Estimates for ideal, clean interfaces

[ML-predicted r2SCAN+rVV10] Ta2Si (101)/Tl (0001) interface (remark: this method has passed no lab check, and failed one on pairs that react): work of separation W_sep = 1.7 J/m^2
[ML-predicted r2SCAN+rVV10] ZnGeP2 (110) on top of KBrO3 (11-20): work of separation W_sep = 1 J/m^2
[ML-predicted r2SCAN+rVV10] NdGa2 (10-11) on top of AgLaOS (102) (remark: this method failed a lab check: work of separation): work of separation W_sep = 1.5 J/m^2
[ML-predicted r2SCAN+rVV10] Ti9Se2 (010) on top of Ca2SiO4 (100) (remark: this method failed a lab check: work of separation): work of separation W_sep = 1.2 J/m^2
[ML-predicted r2SCAN+rVV10] LaMg (100) on top of Pd (100): work of separation W_sep = 4.2 J/m^2
[ML-predicted r2SCAN+rVV10] TaS3 (10-1) on top of Nb3B4 (101): work of separation W_sep = 2 J/m^2
[ML-predicted r2SCAN+rVV10] ZrB2 (10-11) on top of RhSi (100): work of separation W_sep = 3.6 J/m^2
[ML-predicted r2SCAN+rVV10] Pm-3m ErMg(111) on P63/mmc Ti2AlN(0001): work of separation W_sep = 3.3 J/m^2
[ML-predicted r2SCAN+rVV10] Nb5Te4 (110) on top of ZrSi (001): work of separation W_sep = 1.4 J/m^2
[ML-predicted r2SCAN+rVV10] La2SiO5 (−101)/Be (0001) interface (remark: this method failed a lab check: a work of adhesion's change between two substrates): work of separation W_sep = 1 J/m^2
[ML-predicted r2SCAN+rVV10] Tm (0001) on top of BaAg2 (112): work of separation W_sep = 2 J/m^2
[ML-predicted r2SCAN+rVV10] Te4O9 (0001) on top of Ca4As2O (101): work of separation W_sep = 1 J/m^2
[ML-predicted r2SCAN+rVV10] Pm-3m RuAl(111) on P42/nmc HfO2(101) (remark: this method failed a lab check: work of separation): work of separation W_sep = 1.9 J/m^2
[ML-predicted r2SCAN+rVV10] P42/mnm MoO2(001) on P63/mmc Ti2GaN(0001): work of separation W_sep = 4.4 J/m^2
[ML-predicted r2SCAN+rVV10] ZrB12 (100) on top of triclinic HfZrO4 (001) [baddeleyite (001)] (remark: this method failed a lab check: work of separation): work of separation W_sep = 2.5 J/m^2
[ML-predicted r2SCAN+rVV10] P63/mcm Ta5N6(10-10) on Im-3m K(100): work of separation W_sep = 1.3 J/m^2
[ML-predicted r2SCAN+rVV10] Ba2PbO4 (112) on top of SrO (100): work of separation W_sep = 0.7 J/m^2
[ML-predicted r2SCAN+rVV10] P-6m2 NbN(10-10) on Fm-3m Al(110): work of separation W_sep = 2.4 J/m^2
[ML-predicted r2SCAN+rVV10] Pm-3m MgPd(111) on I-42m Ag2ZnSnS4(001) (remark: this method failed a lab check: work of separation): work of separation W_sep = 1.6 J/m^2
[ML-predicted r2SCAN+rVV10] SrGa4 (101) on top of TiB2 (10-11): work of separation W_sep = 2.5 J/m^2
[ML-predicted r2SCAN+rVV10] IrF3 (10-11) on top of ZnO2H2 (101): work of separation W_sep = 1.3 J/m^2
[ML-predicted r2SCAN+rVV10] CoSi2 (111) on top of Y3TaO7 (110) (remark: this method failed a lab check: work of separation): work of separation W_sep = 2.1 J/m^2
[ML-predicted r2SCAN+rVV10] V3Ge (100) on top of Ir (111): work of separation W_sep = 5.3 J/m^2
[ML-predicted r2SCAN+rVV10] Nb3Au (111) on top of NdMg2 (111): work of separation W_sep = 2.9 J/m^2
[ML-predicted r2SCAN+rVV10] Nb5Se4 (110) on top of BaNiF6 (10-10) (remark: this method failed a lab check: work of separation): work of separation W_sep = 1.6 J/m^2
[ML-predicted r2SCAN+rVV10] Zr2Si (101) on top of HfSi (210): work of separation W_sep = 3 J/m^2
[ML-predicted r2SCAN+rVV10] Cu (111) on top of PrAlO3 (01-12) (remark: this method failed a lab check: work of separation): work of separation W_sep = 1.1 J/m^2
[ML-predicted r2SCAN+rVV10] RuAl (111) on top of PrPt2 (111): work of separation W_sep = 4.1 J/m^2
[ML-predicted r2SCAN+rVV10] Ag (100) on top of Ag2BaSnSe4 (001) (remark: this method failed a lab check: work of separation): work of separation W_sep = 0.8 J/m^2
[ML-predicted r2SCAN+rVV10] V3B2 (100) on top of GeSe (100) (remark: this method failed a lab check: work of separation): work of separation W_sep = 3.3 J/m^2
[ML-predicted r2SCAN+rVV10] α-W (110) on top of CoGe2 (201): work of separation W_sep = 4.2 J/m^2
[ML-predicted r2SCAN+rVV10] MoB (001) on top of LuRh2 (111): work of separation W_sep = 4.8 J/m^2